Machine-learning estimates, not calculations

Si (Fd-3m), vacancy-assisted W on Si sites (with V_Si) [0], diamond-cubic
functional: ML-predicted r2SCAN
diffusion barrier: 2.25 eV

monoclinic hafnia, Cd at the Hf position adjacent to a vanadium interstitial
functional: ML-HSE
remark: shallow levels aren't counted
transition level ε(+3/+2) measured from the VBM: 0.3 eV

θ-Al2O3, Al_O-Be_Al pair
functional: estimated HSE06
association energy for Al_O(-1) + Be_Al(-1) → Al_O–Be_Al(-2): -0.2 eV

wurtzite ZnO, Se on O's site next to interstitial H
functional: ML-predicted HSE06
binding energy (positive if they attract) (Fermi level at the conduction band's bottom): 0.09 eV

rhombohedral LaAlO3 (R-3c), C substituting for La paired with a V_La vacancy
functional: surrogate HSE06
binding energy for all-neutral constituents: 4.69 eV

β-Ga2O3, Sc_Ga-Ni_i complex
functional: ML-predicted HSE06
binding energy associated with Sc_Ga(0) + Ni_i(+2) → Sc_Ga–Ni_i(+2): 0.05 eV

2H-WS2 (P63/mmc), nearest-neighbor pair of Zn at a W site and substitutional Hf on the W sublattice
functional: ML-estimated HSE06
remark: shallow levels aren't counted
transition level above valence band (-1/-2): 0.7 eV

α-quartz GeO2 (P3121), Y_Ge-Be_i pair
functional: ML-predicted HSE06
binding energy in the neutral charge state: 4.05 eV

SiC (P63mc), substitutional Re on the Si sublattice diffusing with a Si vacancy, q = -2, 4H
functional: estimated r2SCAN
migration barrier: 3.44 eV

zinc-blende InP, Ga_P-Mo_In pair
functional: estimated HSE06
remark: shallow levels aren't counted
energy of the +2/+1 transition above the valence band top: 0.14 eV

bixbyite Y2O3, Nb_Y-F_i pair
functional: ML-HSE06
remark: shallow levels aren't counted
CBM-referenced depth of ε(+2/+1): 5.12 eV

Al, Al-site Ca with an adjacent Al vacancy, fcc
functional: ML-predicted r2SCAN
migration barrier: 1.16 eV